Estimates, from a fitted model

ML-estimated enthalpy of formation ΔH_f [eV/atom]:
Co2TiPd -0.35
BaCeV2O8 -3.00
S3Cl2 -0.19
CsGa2Br7 -1.32
Se2Cl -0.21
zinc hydride [P2_1/c] 0.04
SmI2.5Br0.5 -1.75
NaLi2Gd6Br9N4 -1.93
Hg2B6 0.14
Pr2Mn3Si -0.39
CaPd0.6Pt0.4O2 -1.97
NaAu3Cl10 -0.57
SrFe2Cl8 -1.52
Ni0.2Cu0.92Pt2.07S3.8 -0.39
Cr5Sb3 -0.07
K4Hf5O12 [P-3m1] -3.33
Si3Cu7 [P-1] -0.07
Cd2N6 0.53
RbHCl2 -1.54
SmInS3 -1.54
Nd2NiN3 -1.16
Ho2Bi -0.80
Al2Sn2O7 -2.57
HfHg3 -0.14